Estimates for ideal, clean interfaces

We ran estimated r2SCAN+rVV10 on AgGaTe₂(103) on a Ga₄GeO₈(001) substrate and found that its work of separation per unit area is 0.5 J m-2.

When Ti₂AlC(0001) on a CoSn₂(110) substrate is calculated with estimated r2SCAN+rVV10, the work of separation per unit area is 3.53 J m-2.

When TaAs₂(101̄) on a Hf₂Si(101) substrate is calculated with estimated r2SCAN+rVV10, the work of separation per unit area is 2.52 J m-2.

When β-Co(100) on a WSe₂(0001) substrate is calculated with estimated r2SCAN+rVV10 (remark: this method failed a lab check: work of separation), the work of separation per unit area is 1.05 J m-2.

We ran estimated r2SCAN+rVV10 on tetragonal MoO₂(100) on a DyCl₃(010) substrate (remark: this method failed a lab check: work of separation) and found that its work of separation per unit area is 0.25 J m-2.

We ran estimated r2SCAN+rVV10 on ThN(100) on a PdSe₂(001) substrate (remark: this method failed a lab check: work of separation) and found that its work of separation per unit area is 1.75 J m-2.

When P213 RhSi(100) on I4/mmm NbGa3(101) is calculated with estimated r2SCAN+rVV10, the work of separation per unit area is 2.82 J m-2.

When PdCu₃(100) on a monoclinic HfZrO₄(001) [ferroelectric hafnia (100)] substrate is calculated with estimated r2SCAN+rVV10 (remark: this method failed a lab check: work of separation), the work of separation per unit area is 1.41 J m-2.

When Re(0001) in contact with B₂O₃(011̄1) is calculated with estimated r2SCAN+rVV10 (remark: this method failed a lab check: a work of adhesion's change between two substrates), the interface separation energy is 0.59 J m-2.

When BaSiF₆(112̄0) on a Cu₂HgSiS₄(010) substrate is calculated with estimated r2SCAN+rVV10, the work of separation per unit area is 0.24 J m-2.

We ran estimated r2SCAN+rVV10 on I41/amd Mo2N(101) on Pm-3m TiTc(100) and found that its work of separation per unit area is 6.16 J m-2.

We ran estimated r2SCAN+rVV10 on WB(001) on a ZrB₂(101̄1) substrate and found that its work of separation per unit area is 4.2 J m-2.